Values estimated by a neural network for materials that may not exist (not first-principles results):

Calculations on Bi3InSe6 [R3m] with ML-r²SCAN+rVV10 and r²SCAN yield a Fröhlich α (electrons) of 0.61. Calculations on Ac2Sn2O7 [Fd-3m] with ML-r²SCAN yield a Fröhlich α (electrons) of 1.49.